LaAl0.25In0.75O3–LaAl0.25Sc0.75O3 heterointerface, coherently strained to (001)-oriented Y0.5Bi0.5ScO3
functional: an ML model of a dielectric-dependent hybrid+SOC
remark: this method failed a lab check
band offset VBM(LaAl0.25In0.75O3) − VBM(LaAl0.25Sc0.75O3): 0.21 eV

monoclinic AgAl12O18 in P2/m, no. 10, neutral vacant silver site (Va_{Ag}), Ag-rich regime
functional: ML-r²SCAN
energy of formation: -0.26 eV

a-Si2P2O9/GaN insulator-semiconductor interface
functional: ML-r2SCAN with hybrid band edges
remark: a learned potential made the glass; this method failed a lab check
electron tunneling barrier: 4.45 eV

orthorhombic Ag2MgPd in Pmma, no. 51
functional: ML-r²SCAN
predicted bandgap energy: 0.00 eV

a-Si20.5Al18.2O47.2N14.1
functional: ML-r²SCAN
remark: a learned potential made the glass
predicted gap with tail states: 3.67 eV

Re2P on Si(111)
functional: ML-r2SCAN with HSE06 band edges
remark: this method failed a lab check
barrier height Φ_Bn: 0.51 eV

monoclinic Ga2Ge2O8Sr in P21/c, no. 14, substitutional chromium impurity at the gallium site (Cr_{Ga})
functional: ML-r2SCAN with HSE06 band edges
remark: further charges may be stable
(0/-) defect level above the top of the valence band: 4.79 eV

monoclinic Ca(La2O4)2·2H2O in C2/c, no. 15, (011) face, from the bulk band edges
functional: ML-r2SCAN+rVV10
IP: 5.09 eV

CsZnAlF6 in Pnma
functional: ML-HSE06
predicted bandgap energy: 7.75 eV

TiO2(100) (P42/mnm) on top of In2O3(100)
functional: ML-r2SCAN+rVV10
remark: this method failed a lab check
work per unit area to separate the interface into two free surfaces: 1.22 J m-2

rhombohedral As8Ba2Co4P8Te3 in R3m, no. 160
functional: ML-PBEsol+SOC
bulk resistivity at room temperature: 93 μΩ-cm

bilayer PdAsSe
functional: ML-r2SCAN+rVV10
remark: this method failed a lab check
energy per unit area required to separate the layers: 0.461 J m-2